Output of a DFT surrogate

1. Ba2Ca in Pnnm: ML-DFT (r2SCAN) spin-orbit-corrected cohesive energy E_coh 2.09 eV atom⁻¹
2. Cu1 Pt1 Sn4 Sr2 in Amm2: ML-DFT (r2SCAN) spin-orbit-corrected cohesive energy E_coh 3.72 eV atom⁻¹